Estimates for ideal, clean interfaces

Sr-terminated SrMoO3(001) (cubic perovskite type)/Li(110) interface
functional: estimated r2SCAN+rVV10
remark: this method has passed no lab check, and failed one on pairs that react
ideal work of separation: 1.06 J/m^2

Fm-3m Cu(111) on F-43m InP(111)A
functional: estimated r2SCAN+rVV10
remark: this method failed a lab check: work of separation
ideal work of separation: 1.5 J/m^2

Im-3m Cr(100) on R-3m LiPb(11-20)
functional: estimated r2SCAN+rVV10
ideal work of separation: 1.85 J/m^2

VN(110) (rock salt type)/Zr(0001) interface
functional: estimated r2SCAN+rVV10
remark: this method has passed no lab check, and failed one on pairs that react
ideal work of separation: 4.79 J/m^2

SrHg(111) covered by TiGe2(010)
functional: estimated r2SCAN+rVV10
ideal work of separation: 1.51 J/m^2

Pm-3m HfRu(100) on P3121 Se(10-10)
functional: estimated r2SCAN+rVV10
remark: this method failed a lab check: work of separation
ideal work of separation: 4.53 J/m^2

R-3m LiCoO2(0001) on R-3m Ba3P2O8(0001)
functional: estimated r2SCAN+rVV10
ideal work of separation: 1.57 J/m^2

TeO3(0001) covered by LaBO3(100)
functional: estimated r2SCAN+rVV10
ideal work of separation: 1.58 J/m^2